# Predictions of a model fitted to DFT for known or invented materials

[ML-r²SCAN shifted to the HSE06 gap] Fr2RbAgF6 in I4/mmm: ordinary refractive index at 589 nm = 1.71
[ML-r²SCAN+rVV10 shifted to the HSE06 gap] Y2GeCl2 in R-3m: ordinary refractive index at 589 nm = 2.24